In place of calculations or measurements, all entries below give a machine-learned model's estimate of what the named method would yield. Some random noise has been added.

System: one nickel atom in an interstitial position located at the Si(100)/a-Al2O3 boundary (remark: an idealized interface; a learned potential made the glass); functional: surrogate r²SCAN; bulk-to-interface segregation energy: about -0.17 eV.
The surrogate HSE06 prediction for the capture energy (drop in energy on adding one neutral interstitial to the neutral cluster) of a single sodium interstitial added to the Sb4V cluster in diamond cubic silicon is 1.3 eV.
Result for NiAl(110) on Y-ended YB2(11-21) (aluminium diboride type) with an amount of titanium equivalent to 0.71 ML trapped beneath the film (remark: not checked against measurements), surrogate r²SCAN level, interfacial work of separation (both surfaces relaxed, impurity retained by the one that binds it more strongly): 2.6 J/m^2.
The surrogate r²SCAN value of the interfacial dopant segregation energy for nitrogen at an interstitial site at the interface of In on SiGe(100) (remark: an idealized interface) is -1.9 eV.
